Machine-learning estimates, not calculations

Pnma TiSi(001) on P41212 TeO2(110) / ML-predicted r²SCAN+rVV10 (remark: this method failed a lab check: work of separation) / interface separation energy: 2.35 J/m²